Task: estimate the ML-DFT-HSE06 result for Gd₂GeO₅ in P2₁/c.
Answer: high-frequency dielectric constant 3.63

Q: What does ML-r2SCAN with HSE06's shift give for Ge₁₉.₆Y₆.₅Zr₄.₅Si₃.₈O₆₅.₆ glass (remark: a learned potential made the glass; this method failed a lab check)?
A: The predicted Tauc band gap is 5.06 eV.

Q: What does ML-DFT-r2SCAN give for LaCoZn₂Ga₂ in P-3m1?
A: The bare plasma frequency ωpl is 2.76 eV.

Q: What does ML-DFT-r2SCAN give for the (11-20) Sr₂AlCoO₆ surface in P6₃/mmc?
A: The surface energy is 1.03 J m-2.

Task: estimate the ML model of a dielectric-dependent hybrid+SOC result for β-Al0.75Ga1.25O3/β-In0.25Ga1.75O3 on β-AlGaO3(001) (remark: this method failed a lab check).
Answer: VBM of β-Al₀.₇₅Ga₁.₂₅O₃ relative to β-In₀.₂₅Ga₁.₇₅O₃ -0.13 eV

Task: estimate the ML-DFT-r2SCAN result for Sr₄In₄Rh₂O₁₃ in R3.
Answer: predicted E_gap 1.56 eV

Q: What does ML-r2SCAN+rVV10 with HSE06 band edges give for Rb₂Se₃(010) (Cmc2₁) deposited on RbNdO₂(0001) (R-3m) (remark: 4f levels left out)?
A: The VBM of Rb₂Se₃ relative to RbNdO₂ is 0.07 eV.

Task: estimate the ML-DFT-r2SCAN result for Cs₃KRu₂O₈ in P-3m1.
Answer: electron effective mass 13.1 m_e

Task: estimate the ML-DFT-r2SCAN result for the (10-10) Nd(ClO₄)₃ surface in P6₃/m.
Answer: surface energy 0.17 J m-2

Task: estimate the ML-DFT-r2SCAN result for Pt₅Au₇ in I4mm.
Answer: predicted E_gap 0.00 eV

Q: What does ML-DFT-r2SCAN give for LuWO4Cl in P4/nmm?
A: The valence-band hole effective mass is 2.08 m_e.

Q: What does ML-r2SCAN+rVV10 give for CuSc₅Te₈ in F-43m (remark: without LO-TO splitting)?
A: The top zone-centre optical mode is 258 1/cm.

Task: estimate the ML-r2SCAN+rVV10 result for N and O on each other's sites in C2H6BaN8O4 in C2/c (charge: 0).
Answer: formation energy of a close antisite pair 2.63 eV

Q: What does ML-DFT-r2SCAN give for Ta₈FeMo₁₀Rh₄W₂ in P4/mmm?
A: The shear modulus of elasticity is 106 GPa.

Task: estimate the ML-DFT-r2SCAN result for BaGa₂O₄ in P6₃.
Answer: average lattice thermal conductivity κL at room temperature without isotope scattering (Boltzmann transport equation, r2SCAN) 1.05 W m-1 K-1

Task: estimate the ML-r2SCAN with HSE06 band edges result for H at an interstitial site (Hᵢ) in HgSe in P6₃mc (remark: further charges may be stable).
Answer: (0/-) CTL above the VBM 0.54 eV

Q: What does ML-DFT-r2SCAN give for Y₂TiMnNiRh in I-4m2?
A: The bare plasma frequency ωpl is 2.54 eV.

Q: What does ML-PBEsol+U give for Ce3NiAlS7 in P63 (remark: without LO-TO splitting)?
A: The top zone-centre optical mode is 476 1/cm.

Task: estimate the ML-DFT-r2SCAN result for SrCaTeO in I-42d (remark: without LO-TO splitting).
Answer: top zone-centre optical mode 401 1/cm

Task: estimate the ML-r2SCAN+rVV10 with HSE06 band edges result for the Pt₃Sn(111)–scheelite-structured CaWO₄(112) interface.
Answer: n-SBH 1.87 eV

Task: estimate the ML-r2SCAN+rVV10 result for the Pt₅Se₄(001) (P2₁/c)/MnTe(0001) (P6₃/mmc) interface (remark: this method failed a lab check).
Answer: separation work 0.78 J m-2

Task: estimate the ML-r2SCAN with HSE06 band edges result for Br incorporated on the S sublattice (Br(S)) in SrS₃ in P-42₁m (at the allowed chemical potentials that minimize its formation energy) (remark: further charges may be stable).
Answer: formation energy ΔEf with the Fermi level at the center of the bandgap 1.27 eV

Task: estimate the ML-DFT-r2SCAN result for the (111) Mn₃Co₂₀B₆ surface in Fm-3m.
Answer: work function 4.50 eV

Task: estimate the ML-r2SCAN+D3 result for amorphous Sb19Si7Te74 (remark: a learned potential made the glass).
Answer: predicted energy gap excluding band tails 0.94 eV